Crystal & Space group & Method & Direct absorption at 589 nm [per μm] \\
\hline
C6H12SrO12Pd & No. 15 & ML-r2SCAN+rVV10 shifted to the HSE06 gap & 0.0 \\